- MnNi<sub>2</sub>InC (C2/m, #12): ML-r2SCAN log moment slope with log volume 1.0
- MnV<sub>3</sub>(AsO<sub>4</sub>)<sub>6</sub> (P1, #1): ML-r2SCAN+U log moment slope with log volume 0.1
- La2CoIr (R3m): ML-r2SCAN+rVV10 log moment slope with log volume 0.6
- CuPtO<sub>4</sub> (Cmmm, #65): ML-r2SCAN+U log moment slope with log volume 0.5
- FeAl2GeO6 (P2/c): ML-r2SCAN+U log moment slope with log volume 0.0
- Mg<sub>3</sub>Mo<sub>4</sub>H<sub>6</sub>O<sub>16</sub> (P-3, #147): ML-r2SCAN+U log moment slope with log volume 0.1
- NaCuInF<sub>6</sub> (C2/c, #15): ML-r2SCAN log moment slope with log volume 0.0
- Ce<sub>2</sub>Cu<sub>5</sub>C<sub>3</sub> (P4/mbm, #127): ML-r2SCAN log moment slope with log volume 1.4
- Ca<sub>3</sub>Ga<sub>7</sub>Co<sub>6</sub>Ni<sub>3</sub>Rh<sub>3</sub> (I-4m2, #119): ML-r2SCAN log moment slope with log volume 1.0
- MgV<sub>4</sub>Te<sub>4</sub>Se<sub>4</sub> (F-43m, #216): ML-r2SCAN log moment slope with log volume 0.4
- S<sub>6</sub>MnTe<sub>2</sub> (P-62m, #189): ML-r2SCAN log moment slope with log volume 0.4
- Nb8Fe (I4/mmm): ML-r2SCAN log moment slope with log volume 2.7
- BaCoHfSe3 (Cmcm): ML-r2SCAN log moment slope with log volume 0.5
- TiCu<sub>4</sub>(PO<sub>4</sub>)<sub>4</sub> (P1, #1): ML-r2SCAN+U log moment slope with log volume 0.0
- Sr2Os(OH)8 (P21/c): ML-r2SCAN log moment slope with log volume 0.1
- SrCaMn<sub>2</sub>O<sub>6</sub> (Pmc2<sub>1</sub>, #26): ML-r2SCAN+U log moment slope with log volume 0.5
- Mn6RhPt (P4/mmm): ML-r2SCAN log moment slope with log volume 0.6
- LiCoF<sub>6</sub> (R-3, #148): ML-r2SCAN log moment slope with log volume 0.0
- Ba<sub>5</sub>Cr<sub>5</sub>O<sub>14</sub> (R-3m, #166): ML-r2SCAN+U log moment slope with log volume 0.3
- V3Zn2 (I4/mmm): ML-r2SCAN log moment slope with log volume 4.9
- AgCo(PO<sub>4</sub>)<sub>2</sub> (C2/m, #12): ML-r2SCAN+U log moment slope with log volume 0.1
- Fe4Mn2Lu (Fd-3m): ML-r2SCAN log moment slope with log volume 0.7
- ScZrNiCu (Amm2, #38): ML-r2SCAN log moment slope with log volume 1.9
- Ti<sub>3</sub>Al<sub>3</sub>Co<sub>4</sub>Ge<sub>9</sub>Mo (P4/mmm, #123): ML-r2SCAN log moment slope with log volume 6.4
- Nb<sub>2</sub>CoAs (P2<sub>1</sub>/m, #11): ML-r2SCAN log moment slope with log volume 3.9
- SiMn3P2 (F-43m): ML-r2SCAN log moment slope with log volume 1.6
- Hf<sub>2</sub>Co<sub>2</sub>Ir<sub>2</sub>ZnAl (P-4m2, #115): ML-r2SCAN log moment slope with log volume 1.8
- VIn<sub>2</sub>FeTe<sub>2</sub>O<sub>10</sub> (P23, #195): ML-r2SCAN+U log moment slope with log volume 0.1
- Sr<sub>5</sub>Cr (Cmmm, #65): ML-r2SCAN log moment slope with log volume 0.2
- Mg<sub>3</sub>ZrCu<sub>4</sub> (P4/mmm, #123): ML-r2SCAN log moment slope with log volume 0.8
- CuZn<sub>2</sub>Se<sub>4</sub> (Fd-3m, #227): ML-r2SCAN log moment slope with log volume 1.9
- Co<sub>2</sub>ThGa (Fm-3m, #225): ML-r2SCAN log moment slope with log volume 1.9